Compound	Space group	Case	Functional	Remark	Result
In2MgLi6	#58	Li–In antisite pair, charge: 0	ML-DFT (r2SCAN)	-	formation energy of a close antisite pair 0.57 eV
Au3Zn (012) surface	#59	-	ML-r2SCAN+rVV10	-	specific surface energy 1.15 J/m2
P21/c Mg3P2O8(011) on C2/m As2Te3(001)	-	-	ML-r2SCAN+rVV10 with HSE06 band edges	-	valence band step from As2Te3 to Mg3P2O8 -4.01 eV
single-layer MoSe2 on a NbS2 electrode	-	-	ML-r2SCAN+rVV10 with HSE06 band edges	this method failed a lab check	n-type Schottky barrier 1.76 eV
ZnLi4SeO6	#5	-	ML-DFT (r2SCAN)	-	m_h* 2.68 m0
single-layer PtSe2 on an IrTe2 electrode	-	-	ML-r2SCAN+rVV10	-	energy per unit area to separate the interface into unrelaxed slabs 0.38 J/m2
VURbO6 (100) surface	#14	from the bulk band edges	ML-hybrid DFT (HSE06)	-	VBM depth below vacuum 6.59 eV
Sr0.5Pb0.5SnO3/Sr0.5Ca0.5ZrO3 interface, pseudomorphic on KTaO3(001)	-	-	an ML model of a dielectric-dependent hybrid + spin-orbit coupling	this method failed a lab check	valence band step from Sr0.5Ca0.5ZrO3 to Sr0.5Pb0.5SnO3 1.01 eV
SnHgCl4	#15	-	ML-hybrid DFT (HSE06)	-	estimated bandgap energy 3.12 eV
amorphous SiO2/HfO2 with an oxide layer of 75% Cs and 25% Ba	-	-	ML-DFT (r2SCAN)	a learned potential made the glass; this method failed a lab check; the HfO2 is largely crystalline	threshold voltage shift ΔV_th -2.076 V
CuSmBaS3	#63	-	ML-DFT (r2SCAN)	-	static dielectric constant 14.9
SnY2CaO6	#146	-	ML-DFT (r2SCAN)	-	m_h* 5.5 m0